Estimates, from a fitted model

Columns: ML-estimated energy gap [eV]; ML-estimated enthalpy of formation ΔH_f [eV/atom]; ML-estimated atomic volume Ω [Å^3]
TlPbI1.65Br1.35 | 2.4, -0.78, 37.1
Ca0.3Mn0.7CS2 | 2.6, -0.57, 20.6
BN0.98Se0.02 | 5.6, -1.32, 7.85
Si0.02Sn0.98S2 | 2.2, -0.52, 22.8
Pb0.86Ge0.14Se | 0.25, -0.46, 28.2
Ba1.88Ca0.12MnO4 | 1.5, -2.70, 15.34
K8Tb2CoCl16 | 3.7, -2.22, 29.0
Ba3Dy2H2Te5 | 1.4, -1.52, 30.5
Rb2CrCl5 | 2.4, -1.86, 28.1
LiBeSbO4 | 4.3, -2.25, 10.06
K1.25Bi7.25Pb3.15Ag0.35Se15 | 0.56, -0.43, 28.6
cubic Ca0.76Fe0.24O (No. 225) | 2.6, -2.85, 13.17
Ba2MnAg1.488H0.372Se2O2 | 1.4, -1.75, 19.71
PtSeS | 0.9, -0.38, 19.34
RbCu(IO3)4 | 2.4, -0.56, 15.86
Na6NiSe4 | 1.5, -1.04, 24.4